Machine-learning estimates, not calculations

Formula; Method; Remark; Ideal work of separation [J/m²]
Ni₃S₂(10-11)/Ag₂SeO₄(011) stack; ML-r²SCAN+rVV10; this method failed a lab check: work of separation; 0.97
ThRh₃(100)/HoRh(111) stack; ML-r²SCAN+rVV10; -; 4.12
PtCoO₂(11-20)/cubic TaN(100) stack; ML-r²SCAN+rVV10; -; 3.01
ZrSe₃(001)/CuScO₂(11-20) stack; ML-r²SCAN+rVV10; -; 0.48
ScRh₃(100)/Cu₂CdSiTe₄(001) stack; ML-r²SCAN+rVV10; this method failed a lab check: work of separation; 2.4
C2/m TaSb2(20-1) on P63/mmc Ru(0001); ML-r²SCAN+rVV10; -; 2.87
Fm-3m NdTe(100) on R-3m RbTmO2(0001); ML-r²SCAN+rVV10; this method failed a lab check: work of separation; 0.23
P63/mmc PdTe(10-11) on Pmn21 AgCd2GaS4(010); ML-r²SCAN+rVV10; this method failed a lab check: work of separation; 0.79
YGe₃(021)/Bi₂Se₃(0001) stack; ML-r²SCAN+rVV10; this method failed a lab check: work of separation; 0.51
CuInSe₂(103)/FeAs₂(010) stack; ML-r²SCAN+rVV10; -; 0.9
LaYO₃(110)/Al₅C₃N(0001) stack; ML-r²SCAN+rVV10; -; 1.31
Co₂MnAl(100)/FeCo(110) stack; ML-r²SCAN+rVV10; -; 4.9
NbPd₃(001)/CoPt(101) stack; ML-r²SCAN+rVV10; -; 4.73
YSF(10-10)/Ba₂CaWO₆(001) stack; ML-r²SCAN+rVV10; -; 0.74
hexagonal Co(10-10)/ZrSi₂(021) stack; ML-r²SCAN+rVV10; -; 3.62
P4/mmm CuAu(001) on P4/nmm NdOBr(001); ML-r²SCAN+rVV10; this method failed a lab check: work of separation; 0.57
Ti₄O₅(101)/TaS₂(0001) stack; ML-r²SCAN+rVV10; -; 2.58
P21/m TaS3(10-1) on Cmcm NiB(010); ML-r²SCAN+rVV10; -; 0.68
CrB(010)/InP(110) stack; ML-r²SCAN+rVV10; this method failed a lab check: work of separation; 2.85
RuAl(110)/SrAgP(10-14) stack; ML-r²SCAN+rVV10; this method failed a lab check: work of separation; 2.17
RbAgO(110)/NbO₂(100) stack; ML-r²SCAN+rVV10; -; 0.45
Ru(10-10)/AuSn(10-11) stack; ML-r²SCAN+rVV10; -; 3.17
TaB₂(0001)/BaBr₂(001) stack; ML-r²SCAN+rVV10; this method failed a lab check: work of separation; 0.75
GaSb(110)/NaInSe₂(10-14) stack; ML-r²SCAN+rVV10; -; 0.39